Surrogate-model predictions

estimated HSE06 predicts that C on O's site next to interstitial Cu in HfO2 [Pca21] (remark: shallow levels aren't counted) has an E_CBM - E(0/−1) of 3.13 eV.
ML-estimated HSE06 gives a Kᵢ-Hᵢ pair in Si (elemental silicon) a pair binding energy (positive means attraction) for Hᵢ (q = +1) + Kᵢ (q = +1) ⇌ (Hᵢ-Kᵢ) (q = +2) of -0.25 eV.
estimated HSE06 gives a Crᵢ-B_Si pair in 4H-carborundum a pair binding energy (positive means attraction) for neutral defects of 3.74 eV.
estimated HSE06 gives a Zn_Zr-Te_O pair in monoclinic zirconium(IV) oxide [P2₁/c] a pair binding energy (positive means attraction) for Te_O (q = 0) + Zn_Zr (q = -2) ⇌ (Te_O-Zn_Zr) (q = -2) of 1.37 eV.
ML-HSE06 predicts that a Cᵢ-Ge_Si pair in low quartz (silicon(IV) oxide) has a pair binding energy (positive means attraction) for Ge_Si (q = 0) + Cᵢ (q = +1) ⇌ (Ge_Si-Cᵢ) (q = +1) of 0.28 eV.